| Formula | Symmetry | System | Functional | Remark | Result |
|---|---|---|---|---|---|
| LaC2 on Si(001), with segregated Mo | - | - | ML-r2SCAN with HSE06 band edges | this method failed a lab check | electron Schottky barrier 0.3 eV |
| a-In0.07Ge0.14Sb0.18Se0.61 | - | - | ML-r2SCAN+rVV10 | a learned potential made the glass | elastic modulus 20 GPa |
| Ba3Al6Zn8Te12Se8 | Cccm | (011) surface | an ML model of the study of adsorption in HSE06+D4 (starting from r2SCAN+rVV10's structures) | - | S adsorption energy (HSE06+D4) -0.4 eV |
| ScNi2 on Si(110), with segregated S | - | - | ML-r2SCAN with HSE06 band edges | this method failed a lab check | electron Schottky barrier 0.4 eV |
| a-Ga0.51Sn0.36Mg0.13O1.62 | - | - | ML-r2SCAN+rVV10 | a learned potential made the glass | elastic modulus 128 GPa |
| Zn2TeSe | P3m1 | Ni on Zn's site | ML-HSE06 | further charges may be stable | transition level ε(1+/0) measured from the VBM 0.0 eV |
| (001) ordered Sr2Sn2.5Ge0.5O8 surface | Cm | from the bulk band edges | ML-r²SCAN | - | ionisation energy 5.5 eV |
| InAs/InAs1−xPx (x = 0.5625) heterojunction, strained to InAs (110) | - | - | ML-HSE06+SOC | this method failed a lab check | electron barrier from InAs into InAs0.4375P0.5625 0.2 eV |
| Ba in Ti at 850 K | - | - | ML-r²SCAN | - | grain-boundary segregation free energy ΔG_seg -0.6 eV |
| AuSi | Pnma | - | ML-HSE06 | - | predicted band gap Eg 0.0 eV |
| GeAl2Te2Se2 | R-3 | - | ML-r2SCAN+rVV10 | - | hole mass 0.9 m_e |
| KMoGeP3 | P-1 | - | ML-r2SCAN+rVV10 | - | predicted band gap Eg 0.1 eV |